Machine-learning estimates, not calculations

α-quartz SiO2, nearest-neighbor pair of a sodium atom at an interstitial site and an arsenic atom occupying an oxygen site by estimated HSE06 (remark: shallow levels aren't counted) -> transition level above valence band (+3/+2) 0.61 eV
wurtzite AlN (P63mc), nearest-neighbor pair of an Y atom occupying an Al site and Se at a N site by surrogate HSE06 (remark: shallow levels aren't counted) -> transition level above valence band (+4/+1) 0.21 eV
crystalline InGaZnO4, with Ga and Zn ordered in rows, N_i interstitial beside Nb replacing a Ga atom by ML-estimated HSE06 (remark: shallow levels aren't counted) -> +3/+2 level relative to the VBM 0.91 eV
α-Al2O3, complex of substitutional N on the O site and the Li_Al substitutional defect at nearest-neighbour separation by ML-predicted HSE06 (remark: shallow levels aren't counted) -> thermodynamic -1/-2 level above the valence band 2.58 eV
hexagonal GaN, nearest-neighbour pair of the Ga_i defect and Y substituting for Ga by ML-estimated HSE06 (remark: shallow levels aren't counted) -> E(+3/+1) − E_VBM 2.32 eV
beta-SiC, Br on C's site next to a vacancy of Si by surrogate HSE06 (remark: shallow levels aren't counted) -> ε(+2/+1) − E_V 1.01 eV
beta-Si3N4, C_N-Fe_i pair by estimated HSE06 (remark: shallow levels aren't counted) -> E(0/-1) − E_VBM 4.16 eV
monoclinic HfO2 (P21/c), Re_Hf substitution paired with a S_O substitution by estimated HSE06 (remark: shallow levels aren't counted) -> -1/-2 ionization level above the VBM 4.89 eV
orthorhombic Si2N2O, nearest-neighbor pair of a Fe interstitial and substitutional La on the Si sublattice by ML-predicted HSE06 (remark: shallow levels aren't counted) -> location of ε(0/-1) above the valence band edge 4.3 eV
beta-Ga2O3 (C2/m), Be_Ga substitution next to substitutional yttrium on the gallium sublattice by estimated HSE06 (remark: shallow levels aren't counted) -> transition level above valence band (+1/0) 0.7 eV
diamond cubic Si (Fd-3m), Fe_i defect and the Fe_i defect on neighbouring sites by ML-estimated HSE06 (remark: shallow levels aren't counted) -> ε(+2/+1) − E_V 0.39 eV
c-In2O3, Be_In-Na_In pair by surrogate HSE06 (remark: shallow levels aren't counted) -> +1/0 charge-state transition energy above the VBM 0.67 eV
h-BN, B on N's site next to Cd on B's site by ML-predicted HSE06 (remark: shallow levels aren't counted) -> +2/+1 ionization level above the VBM 1.12 eV
fluorite CaF2, complex of a Cl_F substitution and a Mn_i interstitial by ML-predicted HSE06 (remark: shallow levels aren't counted) -> transition level above valence band (+2/+1) 4.4 eV
2H-WSe2 (P63/mmc), Be at a site normally held by W as a nearest neighbour of the W interstitial by estimated HSE06 (remark: shallow levels aren't counted) -> thermodynamic 0/-1 level above the valence band 0.63 eV
diamond, 1NN complex of interstitial Cu with substitutional As on the C site by ML-predicted HSE06 (remark: shallow levels aren't counted) -> position of the +1/0 level above the VBM 2.68 eV
HfZrO4 (Pc), Si on Hf's site next to interstitial N, an ordered alloy by ML-estimated HSE06 (remark: shallow levels aren't counted) -> +1/-1 charge-state transition energy above the VBM 2.72 eV
zinc-blende GaAs, complex of a Nb atom occupying a Ga site and a Cl interstitial by ML-HSE06 (remark: shallow levels aren't counted) -> ε(0/-1) − E_V 0.94 eV
wurtzite ZnO, Li at an interstitial site immediately neighbouring H at an interstitial site by ML-estimated HSE06 (remark: shallow levels aren't counted) -> position of the +2/0 level above the VBM 2.52 eV
anatase (TiO2), Ga-on-O substitution and Cu on the Ti sublattice side by side by estimated HSE06 (remark: shallow levels aren't counted) -> location of ε(-3/-4) above the valence band edge 3.46 eV
quartz-type GeO2, Mn on Ge's site next to P on Ge's site by surrogate HSE06 (remark: shallow levels aren't counted) -> transition level above valence band (+1/0) 3.08 eV
monoclinic ZrO2 (P21/c), As on O's site next to Mg on Zr's site by ML-estimated HSE06 (remark: shallow levels aren't counted) -> transition level above valence band (+1/-1) 2.91 eV
rhombohedral LaAlO3, Ca_Al-C_i pair by ML-HSE06 (remark: shallow levels aren't counted) -> energy of the -1/-2 transition above the valence band top 4.05 eV
rock-salt MgO, Zr on Mg's site next to interstitial N by ML-predicted HSE06 (remark: shallow levels aren't counted) -> ε(+3/+2) above the valence band maximum 1.11 eV